Provenance: each value below was estimated by a machine-learned model emulating the named method, and none was calculated or measured. Some random noise has been added.

The relaxed separation work for the CuZn(110)/GaN(10-10) interface with Cl at a dose of 5.1e14 cm^-2 (remark: this method failed its lab check), according to ML-estimated r2SCAN+rVV10, is 0.6 J m⁻².
For reference, the ML-estimated r²SCAN relaxed film-substrate work of separation for Au(111) bonded to RhSi(001) with B at a coverage of 0.40 ML in between (remark: not checked against measurements) is 1.43 J m⁻².
With the ML-estimated HSE06 functional, the binding energy for neutral pair from neutral constituents (positive means attraction) for the Mo–S complex (Mo_i–S_i) in diamond-cubic germanium works out to 0.9 eV.
The film-substrate work of separation (including relaxation, with the impurity remaining on the surface where it is more stable) for Au(001) deposited over a sheet density of 1.3e15 S atoms per cm² on ScB$_2$(10-11) (remark: not checked against measurements), according to ML-estimated r²SCAN, is about 0.4 J m⁻².
Result for α-germanium containing an extra Zr atom between lattice sites attached to a dopant-vacancy complex of composition TeV (remark: all defects neutral), ML-estimated HSE06 level, interstitial trapping energy: 2.48 eV.
In this work, the binding energy (isolated defects minus complex) for neutral pair from neutral constituents for Se on Si's site next to Te on Si's site in diamond cubic Si (Fd-3m) at the ML-estimated HSE06 level is about 1.8 eV.
